ML-DFT (r2SCAN) gives the V$_{N}^{×}$ defect in Mg$_3$N$_2$ (magnesium nitride) in Pmma (in the nitrogen-rich limit) an E$_{form}$ of 3.5 eV.